- Ge49As15Se36 glass (at.%): ML-r2SCAN+rVV10 (remark: a learned potential made the glass) formation energy -0.04 eV/atom
- Tl4Bi3ScS8 (P42/mcm, no. 132): ML-r2SCAN+rVV10 enthalpy of formation -0.73 eV/atom
- TiFePd4 (151) surface (Cmmm, no. 65): ML-DFT-r2SCAN surface energy per unit area 1.76 J/m²
- (Nb2O5)0.82(Al2O3)0.18 glass: ML-r2SCAN with HSE06's shift (remark: a learned potential made the glass; this method failed a lab check) predicted Tauc gap 4.22 eV
- NdO(OH) (Ccce, no. 68): ML-DFT-r2SCAN bulk modulus 98 GPa
- (La2O3)0.587(SiO2)0.413 glass: ML-r2SCAN+rVV10 (remark: a learned potential made the glass) E-modulus 78 GPa
- 1L-PdS2 on a Nb2CS2 electrode: ML-r2SCAN+rVV10 unrelaxed work of separation W_sep 0.30 J/m²
- amorphous In65Zn20Ge15 oxide: ML-r2SCAN with HSE06's shift (remark: a learned potential made the glass; this method failed a lab check) predicted Tauc gap 2.20 eV
- LuZrCo4B4 (P4/mmm, no. 123): ML-DFT-r2SCAN r2SCAN plasma frequency 4.34 eV
- KNi(SO4)2 (P-3, no. 147): ML-r2SCAN+U enthalpy of formation -1.57 eV/atom
- Zn0.0625Mg0.9375S0.6875Se0.3125–AlP heterointerface, (001) orientation, at the in-plane lattice constant of GaAs: ML-HSE06 + spin-orbit coupling (remark: this method failed a lab check) hole barrier from the first layer into the second layer -1.33 eV
- La4Te3O12 (R-3, no. 148): ML-DFT-PBEsol (remark: without LO-TO splitting) highest phonon wavenumber at q = 0 (without LO–TO splitting) 695 cm⁻¹
- Fe2NiAs2WO12 (11-23) surface (P312, no. 149), from the bulk band edges: ML-r2SCAN+U IP 7.90 eV
- ZnAs2 (P43212, no. 96), C replacing As (C_As): ML-DFT-HSE06 (remark: further charges may be stable) transition level ε(0/−) measured from the VBM 0.17 eV
- Na4ReTc3Cl16 (P-1, no. 2): ML-r2SCAN+rVV10 effective hole mass 11.8 m₀
- LiBrO4 (I-4): ML-DFT-HSE06 predicted electronic band gap 5.98 eV
- Na4ZnSbP (R3m, no. 160): ML-DFT-r2SCAN enthalpy of formation -0.50 eV/atom
- Al2Se3 (Cc, no. 9), Pd replacing Al (Pd_Al): ML-r2SCAN with HSE06 band edges (remark: further charges may be stable) transition level ε(0/−) measured from the VBM 0.98 eV
- La6Rh3Pd (R3): ML-DFT-r2SCAN predicted electronic band gap 0.00 eV
- Ba2SrNi3O9 (R-3c): ML-r2SCAN+U m_e* 5.2 m₀
- AgCoSe2 (P21/m, no. 11): ML-DFT-HSE06 predicted electronic band gap 0.78 eV
- Cs3Mg2TcH12 (Pc, no. 7): ML-DFT-r2SCAN effective hole mass 9.6 m₀
- Cu2Ta4O11 (C2): ML-r2SCAN+U enthalpy of formation -2.71 eV/atom
- Ge–Mg0.1875Zn0.8125Se heterointerface, (001) orientation, at the in-plane lattice constant of ZnSe: ML-HSE06 + spin-orbit coupling (remark: this method failed a lab check) electron barrier from the first layer into the second layer 0.10 eV